Estimates for ideal, clean interfaces

cubic RuAl(110)/hexagonal Ti(10-11) junction by ML-r²SCAN+rVV10 -> ideal work of separation (W_sep) 4.97 J/m^2
rhombohedral CuCrO2(1-102)/orthorhombic Sr2Nb2O7(010) junction by ML-r²SCAN+rVV10 -> ideal work of separation (W_sep) 0.96 J/m^2
cubic ThSe(100)/tetragonal Y2Ge2O7(001) junction by ML-r²SCAN+rVV10 (remark: this method failed a lab check: work of separation) -> ideal work of separation (W_sep) 1.68 J/m^2
cubic TiC(100)/orthorhombic Ru2Si(001) junction by ML-r²SCAN+rVV10 -> ideal work of separation (W_sep) 2.88 J/m^2
orthorhombic ZrSi2(010)/hexagonal WN(10-12) junction by ML-r²SCAN+rVV10 -> ideal work of separation (W_sep) 4.59 J/m^2
orthorhombic CaTi2O4(001)/cubic AgI(110) junction by ML-r²SCAN+rVV10 (remark: this method failed a lab check: work of separation) -> ideal work of separation (W_sep) 0.83 J/m^2
trigonal Te(10-10)/tetragonal Cu2CdSiTe4(103) junction by ML-r²SCAN+rVV10 -> ideal work of separation (W_sep) 0.33 J/m^2
tetragonal MgGeAs2(001)/orthorhombic FeAs2(101) junction by ML-r²SCAN+rVV10 -> ideal work of separation (W_sep) 1.87 J/m^2
cubic CuI(110)/cubic BaSnO3(100) junction by ML-r²SCAN+rVV10 -> ideal work of separation (W_sep) 0.7 J/m^2
cubic Au(100)/tetragonal NbAs(001) junction by ML-r²SCAN+rVV10 -> ideal work of separation (W_sep) 3.58 J/m^2
hexagonal Ru2B3(10-10)/cubic RuAl(110) junction by ML-r²SCAN+rVV10 -> ideal work of separation (W_sep) 4.97 J/m^2
cubic AlP(111)A/tetragonal SrZnF4(001) junction by ML-r²SCAN+rVV10 -> ideal work of separation (W_sep) 1.34 J/m^2
orthorhombic ZrGe(010)/trigonal Tm2O2S(01-11) junction by ML-r²SCAN+rVV10 (remark: this method failed a lab check: work of separation) -> ideal work of separation (W_sep) 1.54 J/m^2
hexagonal MoP(10-10)/rhombohedral RbLaO2(0001) junction by ML-r²SCAN+rVV10 (remark: this method failed a lab check: work of separation) -> ideal work of separation (W_sep) 0.66 J/m^2
cubic TiC(100)/cubic IrAs3(100) junction by ML-r²SCAN+rVV10 (remark: this method failed a lab check: work of separation) -> ideal work of separation (W_sep) 1.53 J/m^2
cubic LaRu2(100)/cubic Co2MnAl(100) junction by ML-r²SCAN+rVV10 -> ideal work of separation (W_sep) 4.14 J/m^2